Machine-learning estimates, not calculations

monoclinic Gd₃BiO₃(100) on a cubic Ge(110) substrate by ML-estimated r²SCAN+rVV10 → W_sep 1.3 J m-2
C2/m Ni3Sn4(20-1) on Pm-3m FeCo(110) by ML-estimated r²SCAN+rVV10 → W_sep 3.4 J m-2
Tl(0001) on NiGe(210) (MnP structure) by ML-estimated r²SCAN+rVV10 (remark: this method has passed no lab check, and failed one on pairs that react) → W_sep 1.4 J m-2
tetragonal FePt(001) on an orthorhombic LaRh(010) substrate by ML-estimated r²SCAN+rVV10 → W_sep 2.7 J m-2
cubic RhSi(100) on a β′-TaRu(110) substrate by ML-estimated r²SCAN+rVV10 → W_sep 4.2 J m-2
rhombohedral PdCoO₂(0001) on a trigonal Sb₂Te(0001) substrate by ML-estimated r²SCAN+rVV10 → W_sep 2.6 J m-2
β-Mo₂N(100) on a tetragonal Sn(110) substrate by ML-estimated r²SCAN+rVV10 → W_sep 2.1 J m-2
NaTl-type LiGa(100) on a cubic LaMg₂(110) substrate by ML-estimated r²SCAN+rVV10 → W_sep 1.7 J m-2
P63/mmc Pt2B(10-10) on Fm-3m Li2Te(111) by ML-estimated r²SCAN+rVV10 (remark: this method failed a lab check: work of separation) → W_sep 0.9 J m-2
C2/c GdNbO4(010) on F-43m TiPtSn(110) by ML-estimated r²SCAN+rVV10 → W_sep 1.2 J m-2
cubic LaSn₃(100) on a tetragonal Ba₂SnO₄(001) substrate by ML-estimated r²SCAN+rVV10 (remark: this method failed a lab check: work of separation) → W_sep 0.7 J m-2
TiO₂(101) (P4₂/mnm) on a trigonal SrGeTeO₆(11-20) substrate by ML-estimated r²SCAN+rVV10 → W_sep 1.5 J m-2